Surrogate-model predictions

formula & theory & remark & W_sep [J m-2] \\
\hline
InTaO4(010)/Re(0001) interface & estimated r²SCAN+rVV10 & this method failed a lab check: a work of adhesion's change between two substrates & 1.9 \\
Pa-3 PdAs2(111) on R-3m Ge4As2Te7(0001) & estimated r²SCAN+rVV10 & this method failed a lab check: work of separation & 0.9 \\
TaN(10-11) (P-6m2) on SrNbO3(100) & estimated r²SCAN+rVV10 & - & 3.2 \\
cubic NbN(100) on LaMg2(100) & estimated r²SCAN+rVV10 & - & 2 \\
ScGe2(010) on Ba2CaWO6(001) & estimated r²SCAN+rVV10 & this method failed a lab check: work of separation & 1.5 \\
Tm(0001) on Ni3Ge(111) & estimated r²SCAN+rVV10 & - & 3.8 \\
ThP(100) on ZnGa2Te4(100) & estimated r²SCAN+rVV10 & this method failed a lab check: work of separation & 0.9 \\
AlB2-type YSi2(11-20) on Hf2Si(211) & estimated r²SCAN+rVV10 & - & 2.6 \\